1L-MoS2–a-B0.6Al0.4O0.91N0.39 interface by ML-r2SCAN with hybrid band edges (remark: a learned potential made the glass; this method failed a lab check) => electron barrier 2.68 eV
Ta2BAs (P63/mmc) by ML-r²SCAN => plasma frequency 3.27 eV
Zn3ScN3 (R-3) by ML-r²SCAN => shear modulus 86 GPa
MgAu(111) contact on barium aluminate (0001) by ML-r2SCAN+rVV10 with HSE06 band edges (remark: this method failed a lab check) => electron barrier 0.92 eV
SiSeS glass (atomic ratio Si:Se:S = 8:53:39) by ML-r2SCAN with HSE06's shift (remark: a learned potential made the glass; this method failed a lab check) => estimated Tauc gap 1.76 eV
amorphous Al74Co26 oxynitride with 73% N by ML-r2SCAN+rVV10 (remark: a learned potential made the glass) => Young's modulus 193 GPa
hafnium oxide (010) (Pbca)/scandium niobate (010) interface by ML-r2SCAN+rVV10 with HSE06 band edges => valence offset (film less substrate) 0.27 eV
gallium phosphide (110) with a ZrNi2Si2 overlayer by ML-r²SCAN => interface energy 1.01 J/m²
MgNiZrO4 (Pmma), Zr and Mg on each other's sites, charge: 0 by ML-r2SCAN+U => energy to exchange two nearby atoms 0.56 eV
a-ZrO2 with a Ni3Hf overlayer, interfacial oxygen 7 nm⁻² by ML-r²SCAN (remark: a learned potential made the glass) => unrelaxed work of separation 3.59 J/m²
a-HfO2 with a Nb3Y overlayer by ML-r²SCAN (remark: a learned potential made the glass) => unrelaxed work of separation 3.32 J/m²
AsSbTe glass (atomic ratio As:Sb:Te = 4:76:20) by ML-r2SCAN with HSE06's shift (remark: a learned potential made the glass; this method failed a lab check) => estimated Tauc gap 0.27 eV
aluminum phosphide (001) with a BeCu overlayer by ML-r²SCAN => interface energy 1.32 J/m²
SnON (C2/m) by ML-r2SCAN+rVV10 => hole mass 0.98 m_e
Na2SnP2S10 (Cmc21), at 300 kelvin by ML-r²SCAN => isotopically pure lattice thermal conductivity 0.57 W/(m K)
Mg2CuSi (P63/mmc) by ML-r²SCAN => plasma frequency 5.22 eV